All results below come from a machine-learned surrogate that estimates what the named method would give; none is a calculation or measurement. Some random noise has been added.

Going by estimated r2SCAN, the segregation energy for a substitutional In atom at the buried interface of a-Sc0.9Hf0.1O1.55-covered Si(100) (remark: an idealized interface; a learned potential made the glass) should be 0.4 eV.
If you need the association energy for neutral pair from neutral constituents (energy cost of separating the pair) for a B–Cr defect pair (Bᵢ–Crᵢ) in zircon (O₄SiZr), estimated HSE06 gives 1.0 eV.
The estimated r2SCAN data give the dopant segregation energy (positive if the dopant prefers the semiconductor interior to every interface site) for one Mg atom in place of a host Si atom at an interface site in the a-Ta0.8Zr0.2O2.4/SiGe3(001) stack (remark: an idealized interface; a learned potential made the glass) as about -1.5 eV.
Using estimated r2SCAN, we find that the dopant segregation energy (best interface site relative to the semiconductor interior, negative if the interface is preferred) for interstitial Zr at the interface between a-Al2Ti2O7 and Si(100) (remark: an idealized interface; a learned potential made the glass) is -1.3 eV.
Method: estimated HSE06; property: neutral complex binding energy; structure: a pair of adjacent defects in MoTe2 monolayer comprising a single B adatom and Na occupying one Te site; value: 1.98 eV.
With the estimated HSE06 functional, the complex binding energy (positive if bound) for neutral pair from neutral constituents for Ag_Ge–F_Si in zinc-blende SiGe (an ordered alloy) works out to about 2.5 eV.
Here the impurity-modified work of separation for the Sc(0001)/W2C(111) (ζ-Fe2N structure) interface after the addition of an amount of Al equivalent to 0.93 ML (remark: not checked against measurements) is given by estimated r2SCAN as 3.54 J/m2.
Result for Ta(110) deposited over O at an areal density of 7.1 nm^-2 on NaCl(001) (rock salt structure) (remark: not checked against measurements), estimated r2SCAN level, relaxed separation work (lower of the values for leaving the impurity on the film or on the substrate): 0.20 J/m2.
We consider an extra W atom between lattice sites added to a vacant site bordered by two B in substitutional positions in germanium (Ge), for which the estimated HSE06 interstitial binding energy (relative to the existing neutral cluster and a distant neutral interstitial, positive if bound) is about 4.9 eV.
With exchange and correlation described by estimated HSE06, the binding energy of the complex (positive = bound) for neutral pair from neutral constituents for a nearest-neighbor Co_i–In_Hf pair in o-hafnium dioxide (#29) is 5.2 eV.
With estimated r2SCAN, the segregation energy (minimum dopant energy over interface sites minus its energy within the semiconductor) for the Mo interstitial where ZrAs meets Si(111) (remark: an idealized interface) is -1.1 eV.
The estimated r2SCAN result for the interfacial dopant segregation energy of an extra Ti atom between lattice sites at the interface that Si(111) forms with NiGa (remark: an idealized interface) is -2.2 eV.
The estimated r2SCAN functional places the work of separation (relaxed, with the impurity staying on whichever surface gives the lower energy) for an overlayer of Sn(100) on MoN(0001) (δ-MoN structure) with C at a coverage of 0.92 ML at the buried interface (remark: not checked against measurements) at 0.8 J/m2.
Estimated HSE06 predicts the total vacancy-dopant binding energy for the dopant-decorated vacancy Be2B2V in diamond-cubic Ge (Fd-3m) (remark: all defects neutral) to be about 1.4 eV.
Evaluating the binding energy (positive if they attract) (between neutral defects) for the Ca–Ba complex (Ca_Ge–Ba_Si) in zinc-blende Si0.5Ge0.5 (F-43m, no. 216, an ordered alloy) with estimated HSE06 gives 2.5 eV.
